Estimates, from a fitted model

Columns: ML-estimated electron affinity χ [eV]; ML-estimated formation energy [eV atom⁻¹]; ML-estimated heat conductivity [W/(cm K)]
NdO2: 1.70 -3.2 0.046
Cs3 N1: 1.10 -0.11 0.0077
Ba1 S6 Se1 Zr2: 3.87 -1.7 0.011
P2 Sr3: 2.21 -1.2 0.018
H6PbCNF3: 2.45 -1.0 0.009
Li3 O4: 3.23 -1.4 0.032
Cs2KRhSr0.1C5.9N6: 1.65 -0.26 0.016
Ge0.88Zr0.004Hf0.001Sb0.1S: 4.11 -0.34 0.011
Se3 Y2 (Fddd): 3.35 -2.2 0.027
Bi0.2Sb1.8S0.5Se2.5 (R-3m): 4.52 -0.26 0.0072
Cs2 Se1: 0.47 -1.3 0.0078
Zn1.3Sn0.7N2: 4.32 -0.14 0.24
O16 Si2 V3 Yb3: 4.54 -3.2 0.036
Fe1 Ga2 Pt3 S10: 4.93 -0.57 0.053
SiH6CI3N3: 2.91 -0.40 0.014
PtF2: 5.52 -1.2 0.09
PbSe3 (Fm-3m): 4.60 -0.27 0.008
O1 Zn2: 4.02 -1.0 0.08
S4C5: 3.41 0.36 0.056
As5 Cs1 Ga3 K5: 1.49 -0.58 0.012
Sn0.1Ge0.9S: 3.94 -0.35 0.011
Ir0.5695Pd0.1005Se2: 4.70 -0.35 0.026
BaCrCl5: 4.43 -2.1 0.009
Mg5Bi4Te3S8: 3.89 -0.9 0.008
Zn0.82Sn1.18N2: 4.67 -0.10 0.20
GeH5BaCl3C2: 1.95 -0.8 0.011
BaH2BrC2N3: 1.87 -0.57 0.018
Pt0.97Se0.06S1.94: 4.87 -0.36 0.46
As1 K1 Pb1 S4: 3.42 -0.57 0.009